Surrogate-model predictions

Calculations on Cu (111) (Fm-3m) deposited on Rb2O (100) (Fm-3m) with surrogate r2SCAN+rVV10 (remark: this method failed a lab check: work of separation) yield an interfacial work of separation of 0.58 J/m^2.
With surrogate r2SCAN+rVV10, we obtain for TaN (10-10) (P-6m2) deposited on NaO (10-10) (P-62m) (remark: this method failed a lab check: work of separation) an interfacial work of separation of 1.24 J/m^2.
With surrogate r2SCAN+rVV10, we obtain for BPO4 (100) (I-4) deposited on AlGaN2 (010) (Pmc2_1) [wurtzite (10-10)] an interfacial work of separation of 0.53 J/m^2.
Calculations on P-3m1 MgI2(0001) on Fdd2 PdF4(100) with surrogate r2SCAN+rVV10 yield an interfacial work of separation of 0.4 J/m^2.
Calculations on Pmmn TaNi3(010) on Pnnm FeAs2(010) with surrogate r2SCAN+rVV10 (remark: this method failed a lab check: work of separation) yield an interfacial work of separation of 3.17 J/m^2.
With surrogate r2SCAN+rVV10, we obtain for I-4 Ni3P(110) on Pnnm PtO2(100) (remark: this method failed a lab check: work of separation) an interfacial work of separation of 2.51 J/m^2.
Calculations on SrTl (110) (Pm-3m) deposited on SrTiN2 (001) (P4/nmm) with surrogate r2SCAN+rVV10 (remark: this method failed a lab check: work of separation) yield an interfacial work of separation of 0.7 J/m^2.
Calculations on Pm-3m VRh3(110) on Pm-3m TbMg(110) with surrogate r2SCAN+rVV10 yield an interfacial work of separation of 4.22 J/m^2.